Surrogate-model predictions (not simulated directly)

Within ML-r²SCAN, the (100) surface of Ba2AuNbO6 in P1 is found to have an ionization energy of 5.23 eV. the triclinic MgSc2Se4Si3Te9(0 0 1) surface in P-1 was studied in ML-r2SCAN+rVV10, where its ionization energy equals 5.50 eV. Within ML-r²SCAN, the monoclinic Cl2O6Pb2PdSe2(1 1 -1) surface in P2_1/c is found to have an ionization energy of 6.15 eV. Within ML-r²SCAN, the tetragonal CaPtS10Si4(1 1 0) surface in P4/ncc is found to have an ionization energy of 5.58 eV. Within ML-RPBE, the hexagonal CsSbZn(11-20) surface in P-6m2 is found to have an ionization energy of 3.40 eV. The (10-10) surface of Ra2SeS in R-3m was studied in ML-r²SCAN, where its ionization energy equals 4.23 eV. Within ML-r2SCAN+rVV10, the monoclinic GeSeTe(0 0 1) surface in C2/c is found to have an ionization energy of 5.47 eV. Within ML-r²SCAN, the (201) surface of BaY2H8 in C2/m is found to have an ionization energy of 5.10 eV. the monoclinic BiCs4Dy2PrS8(1 1 0) surface in C2/m was studied in ML-r²SCAN (remark: 4f levels left out), where its ionization energy equals 4.26 eV. The (001) surface of (SbO)(AuF4) in P212121 was studied in ML-r2SCAN+D3, where its ionization energy equals 7.81 eV. Within ML-RPBE, the (3 1 -2) facet of monoclinic Li2Te (dilithium telluride) in P2_1/c is found to have an ionization energy of 5.02 eV. Within ML-r²SCAN, the (1 0 1) facet of orthorhombic GaAs (gallium monoarsenide) in Pnnm is found to have an ionization energy of 5.06 eV. the orthorhombic CuRbS4Sm2(0 4 1) surface in Cmcm was studied in ML-r²SCAN (remark: 4f levels left out), where its ionization energy equals 4.13 eV. the monoclinic GaO6Sb3(1 0 -1) surface in P2_1 was studied in ML-r2SCAN+rVV10, where its ionization energy equals 5.87 eV. Within ML-r2SCAN+rVV10, the orthorhombic Cl3RbSr(1 0 1) surface in Pnma is found to have an ionization energy of 6.71 eV. the tetragonal GeMg2Se4(1 0 1) surface in I-42m was studied in ML-r²SCAN, where its ionization energy equals 6.16 eV. Within ML-r2SCAN+rVV10, the tetragonal AgLiSe(0 0 1) surface in P4/nmm is found to have an ionization energy of 4.80 eV. Within ML-r²SCAN, the tetragonal O4PtZn2(0 0 1) surface in P4_122 is found to have an ionization energy of 5.54 eV. The (010) surface of Zn2Be3Si5N10 in Pc was studied in ML-r²SCAN, where its ionization energy equals 5.74 eV. Within ML-r²SCAN, the orthorhombic AsGe2(0 0 1) surface in Pmma is found to have an ionization energy of 5.06 eV. Within ML-r2SCAN+rVV10, the cubic BrCs3Te(1 1 0) surface in Pm-3m is found to have an ionization energy of 2.87 eV. the rhombohedral Ag3O6SbZn2(11-23) surface in R-3c was studied in ML-r²SCAN, where its ionization energy equals 5.51 eV. the triclinic B6Be3Bi2MnS16(3 2 1) surface in P-1 was studied in ML-r2SCAN+rVV10, where its ionization energy equals 5.67 eV. the triclinic Cs2Li2Se4Si(0 0 1) surface in P-1 was studied in ML-r2SCAN+rVV10, where its ionization energy equals 3.71 eV. the tetragonal ordered Al0.25Ga0.75As(1 1 2) surface in I-42m was studied in ML-r2SCAN+rVV10, where its ionization energy equals 5.33 eV. the monoclinic AsCuO6Sb(3 1 1) surface in C2/c was studied in ML-r2SCAN+U, where its ionization energy equals 7.51 eV. the hexagonal BeGeO4Rb2(10-10) surface in P6_3mc was studied in ML-r²SCAN, where its ionization energy equals 3.66 eV. Within ML-r²SCAN, the triclinic S6Sb2Zn2(0 0 1) surface in P-1 is found to have an ionization energy of 5.74 eV. the tetragonal BeCd4S5(1 1 2) surface in I-4 was studied in ML-r²SCAN, where its ionization energy equals 6.36 eV. Within ML-r2SCAN+rVV10, the monoclinic BiO2RhS(0 0 1) surface in C2/c is found to have an ionization energy of 4.59 eV. the cubic AlF6LiRb2(3 3 1) surface in Fm-3m was studied in ML-r2SCAN+U, where its ionization energy equals 7.69 eV. Within ML-r²SCAN, the trigonal Nb2Ni4O9(0001) surface in P-3c1 is found to have an ionization energy of 5.16 eV.